Calculated results with some random noise added

At the approximate HSE06 level, a complex of N in place of one O atom and substitutional Y on the Zr sublattice in HfZrO4 [Pc] (an ordered alloy) shows a neutral-state association energy of 1.24 eV.